Learned estimates of DFT results (not simulated directly):

Hf$_{7}$Sr$_{2}$O$_{16}$ (No. 148) by ML-DFT (r2SCAN) => mean lattice thermal conductivity with one isotope of each element at 300 K by the Boltzmann equation in r2SCAN 6 W/(m K)
AuCsPSeS$_{2}$ (No. 1) by ML-DFT (r2SCAN) => shear modulus 5 GPa